Compound, Space group, Method, m_e* [m_e]
LaWO₄Br, C2, ML-r2SCAN meta-GGA, 2.11
MgV₂(PO₄)₂, C2/c, ML-r2SCAN+U, 0.65
KNiScCl₆, P312, ML-r2SCAN+U, 22.5
RbCoInF₆, C2/c, ML-r2SCAN+U, 0.67
FrCsCd₂C₂O₆F₂, P2₁, ML-r2SCAN meta-GGA, 0.55
Ba₃La₂UN₆, C2/m, ML-r2SCAN meta-GGA, 0.67
NiCr2Si2O8, P21/c, ML-r2SCAN+U, 11.0
Rb₂Se₂S, F4̄3m, ML-r2SCAN+rVV10, 0.54
K₄ZrS₄, P1̄, ML-r2SCAN+rVV10, 1.14
MnThCl6, P-31m, ML-r2SCAN+U+rVV10, 13.5
CsAsO₃, Pbcn, ML-r2SCAN meta-GGA, 0.56
FrScSCl₅, P1̄, ML-r2SCAN+rVV10, 7.4
C₇H₇N₃OS, P1̄, ML-r2SCAN+rVV10, 5.1
Na2CeHgS4, P2/m, ML-r2SCAN+rVV10, 25.0
Mg₂NbPt₃Sb₃, Cc, ML-r2SCAN meta-GGA, 0.60
GeTePt₂Se₇, P2₁/c, ML-r2SCAN+rVV10, 0.53